{"formula": "Sr₃Zr₃Ni₅S₃O₉", "sg": "P4/mmm", "xc": "ML-r²SCAN", "shear modulus [GPa]": 57}
{"formula": "C2/c Li3TaO4(001) on P42/mnm TiO2(100)", "xc": "ML-r²SCAN+rVV10 with HSE06 band edges", "valence offset (film less substrate) [eV]": -0.69}
{"formula": "crystalline HfRuN₂ on top of a-HfSiO₄, with 4.5 O/nm² at the interface", "xc": "ML-r²SCAN", "remark": "a learned potential made the glass; this method failed a lab check", "effective work function [eV]": 5.04}
{"formula": "SrNd2Se4", "sg": "I-42d", "case": "As on Se's site", "xc": "an ML model of the study of a defect (r²SCAN+rVV10, against HSE06's band edges)", "remark": "further charges may be stable", "defect's formation energy in mid-gap, under the growth that favours it [eV]": 0.83}
{"formula": "Sb2Te9", "sg": "C2/c", "case": "(11-1) surface, from the bulk band edges", "xc": "ML-r²SCAN+rVV10", "ionization potential [eV]": 4.91}
{"formula": "Al21TcPd14", "sg": "Cmcm", "xc": "ML-r²SCAN", "formation energy [eV per atom]": -0.76}
{"formula": "Hf₂TiO₆", "sg": "P2₁/c", "case": "(100) surface plane", "xc": "ML-r²SCAN+U", "ionization potential [eV]": 7.50}
{"formula": "amorphous Si₀.₄₆Al₀.₃₃Hf₀.₂₁O₁.₈₃₅", "xc": "ML-r²SCAN", "remark": "a learned potential made the glass", "static dielectric constant": 7.29}
{"formula": "cubic ScPt(110) covered by fcc Pt(111)", "xc": "ML-r²SCAN+rVV10", "remark": "this method failed a lab check", "work of separation [J/m²]": 4.12}
{"formula": "Nb2Ge9W4N3", "sg": "P-62m", "case": "(20-21) surface", "xc": "ML-r²SCAN", "work function [eV]": 4.47}
{"formula": "chalcopyrite ZnSnSb₂(110) covered by orthorhombic CaH₂(011)", "xc": "ML-r²SCAN+rVV10", "remark": "this method failed a lab check", "work of separation [J/m²]": 0.82}
{"formula": "monoclinic Bi₂In₄S₉(001) covered by rhombohedral BaTiO₃(112̄0)", "xc": "ML-r²SCAN+rVV10", "remark": "this method failed a lab check", "work of separation [J/m²]": 0.93}
{"formula": "InSiP₃", "sg": "Pnma", "case": "Te dopant on a P site, at the allowed chemical potentials that minimize its formation energy", "xc": "ML-r²SCAN with HSE06 band edges", "remark": "further charges may be stable", "formation energy with Fermi level in mid gap [eV]": 0.97}
{"formula": "wurtzite-derived Zn₂PN₃(100) covered by zircon-type HfSiO₄(110)", "xc": "ML-r²SCAN+rVV10", "remark": "this method failed a lab check", "work of separation [J/m²]": 0.72}
{"formula": "La₄Au₃In", "sg": "Pmm2", "case": "(100) surface plane", "xc": "ML-r²SCAN", "work function [eV]": 3.03}
{"formula": "InAlTeS₂", "sg": "R3", "xc": "ML-r²SCAN+rVV10", "remark": "without LO-TO splitting", "highest zone-center phonon frequency [cm⁻¹]": 442}